bilayer BiOI | ML-r2SCAN+rVV10 (remark: this method failed a lab check) | separation energy per unit area 0.27 J/m^2
BL NbSeS | ML-r2SCAN+rVV10 (remark: this method failed a lab check) | separation energy per unit area 0.37 J/m^2
bilayer CaHBr | ML-r2SCAN+rVV10 (remark: this method failed a lab check) | separation energy per unit area 0.28 J/m^2
BL CdBr2 | ML-r2SCAN+rVV10 (remark: this method failed a lab check) | separation energy per unit area 0.18 J/m^2
BL VNi2TeSe | ML-r2SCAN+rVV10 (remark: this method failed a lab check) | separation energy per unit area 0.39 J/m^2
BL MnS2Br2 | ML-r2SCAN+rVV10 (remark: this method failed a lab check) | separation energy per unit area 0.22 J/m^2
bilayer TiGeSe4 | ML-r2SCAN+rVV10 (remark: this method failed a lab check) | separation energy per unit area 0.32 J/m^2
BL CoC2N2Te2 | ML-r2SCAN+rVV10 (remark: this method failed a lab check) | separation energy per unit area 0.25 J/m^2
BL TaMoS4 | ML-r2SCAN+rVV10 (remark: this method failed a lab check) | separation energy per unit area 0.38 J/m^2
BL SnP2S6 | ML-r2SCAN+rVV10 (remark: this method failed a lab check) | separation energy per unit area 0.25 J/m^2
BL ScBr3 | ML-r2SCAN+rVV10 (remark: this method failed a lab check) | separation energy per unit area 0.18 J/m^2
BL SnBi2Te4 | ML-r2SCAN+rVV10 (remark: this method failed a lab check) | separation energy per unit area 0.31 J/m^2
BL PdAsSe | ML-r2SCAN+rVV10 (remark: this method failed a lab check) | separation energy per unit area 0.46 J/m^2
bilayer MoCoTeO6 | ML-r2SCAN+rVV10 (remark: this method failed a lab check) | separation energy per unit area 0.54 J/m^2
BL Re3Se4Cl | ML-r2SCAN+rVV10 (remark: this method failed a lab check) | separation energy per unit area 0.34 J/m^2
BL CrAg2Se4 | ML-r2SCAN+rVV10 (remark: this method failed a lab check) | separation energy per unit area 0.35 J/m^2
bilayer PbBi2Te2S2 | ML-r2SCAN+rVV10 (remark: this method failed a lab check) | separation energy per unit area 0.29 J/m^2
BL MnPS3 | ML-r2SCAN+rVV10 (remark: this method failed a lab check) | separation energy per unit area 0.25 J/m^2
BL PbBi2Se4 | ML-r2SCAN+rVV10 (remark: this method failed a lab check) | separation energy per unit area 0.29 J/m^2
BL ZrSeS | ML-r2SCAN+rVV10 (remark: this method failed a lab check) | separation energy per unit area 0.28 J/m^2
BL SrI2 | ML-r2SCAN+rVV10 (remark: this method failed a lab check) | separation energy per unit area 0.18 J/m^2
BL MnC4N2H8O4 | ML-r2SCAN+rVV10 (remark: this method failed a lab check) | separation energy per unit area 0.41 J/m^2
BL B2S2O9 | ML-r2SCAN+rVV10 (remark: this method failed a lab check) | separation energy per unit area 0.24 J/m^2
BL PbBi2S4 | ML-r2SCAN+rVV10 (remark: this method failed a lab check) | separation energy per unit area 0.28 J/m^2